Predictions of a model fitted to DFT:

monoclinic ytterbium oxyhydroxide | ML-HSE06 | electronic polarisability 4.57 Å³ per formula unit
BaNa12Zr3Re3Si3 [Pn-3m] | ML-r²SCAN | unscreened plasma energy of free electrons 1.82 eV
LiCdSn3Te6As3 [C2] | ML-r²SCAN | size of hydrostatic d 7.10 pC/N
MgZnCd3Hg3Te8 [P21] | ML-r²SCAN+rVV10 and r²SCAN | hole polaron mass 0.51 m_e
Ga2SnTe [I-42d], at T = 300 K | ML-r²SCAN+rVV10 | lattice thermal conductivity in 100 nm grains 4.06 W/(m K)
CsAs4O6I [P6/mmm] | ML-r²SCAN+rVV10 and r²SCAN | total infrared intensity 7441 km/mol
ZnAlON [Pca21] | ML-PBE0, of the electrons alone, at long wavelengths | refractive index 1.97
W2Rh2PtB5 [Imm2] | ML-r²SCAN | hydrostatic bulk modulus 298 GPa